tetragonal ordered Ba0.5Ca0.5F2 (112) surface [I41/amd], from the bulk band edges by ML-HSE06 => ionization energy 9.1 eV
tetragonal lanthanum scandium oxide LaScO3 [P42/nnm], at 300 K by ML-r²SCAN => isotopically pure lattice thermal conductivity 5 W/(m K)
Hf2PdC3 [Immm] by ML-r²SCAN => shear modulus 144 GPa
PbSnO3–LaLuO3 heterointerface on NdScO3(001) by an ML model of a dielectric-dependent hybrid with spin–orbit coupling (remark: this method failed a lab check) => hole barrier from the first layer into the second 0.0 eV
MgSe0.75Te0.25–Al0.125Ga0.875Sb heterointerface on GaSb(001) by ML-HSE06 with spin–orbit coupling (remark: this method failed a lab check) => hole barrier from the first layer into the second -1.9 eV
amorphous Ti72Hf13Zn10Si5 oxynitride with 10% N by ML-r²SCAN with HSE06's shift (remark: a learned potential made the glass; this method failed a lab check) => estimated Tauc gap 3.7 eV
bcc Nb, dilute Rh impurity by ML-r²SCAN => heat of solution from its element -1.4 eV
Mg6Zr2Cu9Pd3O30 [P1] by ML-r²SCAN => hole mass 9 m_e
monoclinic C8H10K2O10 [P21/c], C monovacancy by ML-r²SCAN+rVV10 with HSE06 band edges (remark: further charges may be stable) => transition level above valence band (0/-1) 4.2 eV
monoclinic strontium titanium oxide SrTi5O11 [P21/c] by ML-r²SCAN => mean electron effective mass 5 m_e
hexagonal LaEuSi4N7 [P63mc] by ML-r²SCAN => mean electron effective mass 0.6 m_e
orthorhombic Ta-Nb-Pd-Rh compound Ta5NbPd7Rh5 [Pmc21] by ML-rev-vdW-DF2 => estimated band gap 0.0 eV
amorphous Zn42Si33B14Mg11 oxide by ML-r²SCAN+rVV10 (remark: a learned potential made the glass) => Young's modulus 76 GPa
Ge(110)–Zr3Si2 interface by ML-r²SCAN => interface energy 0.5 J/m²
LiBaAs [P-6m2], Ge on As's site by ML-r²SCAN+rVV10 with HSE06 band edges (remark: further charges may be stable) => transition level above valence band (+1/0) 0.2 eV
tetragonal terbium manganese silicide Tb2Mn3Si5 [P4/mnc] by ML-r²SCAN => formation energy -0.6 eV/atom
hexagonal titanium sulfide TiS [P-6m2] by ML-r²SCAN (remark: without LO-TO splitting) => highest zone-center phonon frequency 375 cm-1
cubic Mn-Ni compound Mn3Ni [Fm-3m] by ML-r²SCAN => estimated band gap 0.0 eV
orthorhombic La-Co-Ni compound La2CoNi2 [Immm] by ML-r²SCAN => estimated band gap 0.0 eV
LaSn2 [Fd-3m], (111) surface by ML-r²SCAN => work function 3.5 eV
triclinic magnesium hafnium oxide MgHf2O5 (001) surface [P-1], from the bulk band edges by ML-r²SCAN => ionization energy 7.2 eV
LaP(100) (Fm-3m)/TiN(100) (Fm-3m) interface by ML-r²SCAN+rVV10 (remark: this method failed a lab check) => work of separation 0.9 J/m²
Al0.125Ga0.875As/In0.1875Al0.25Ga0.5625P on In0.25Al0.75As(001) by ML-HSE06 with spin–orbit coupling (remark: this method failed a lab check) => hole barrier from the first layer into the second 0.4 eV
melt-quenched amorphous B33P25Ti42 by ML-r²SCAN (remark: a learned potential made the glass) => density 4.4 g/cm³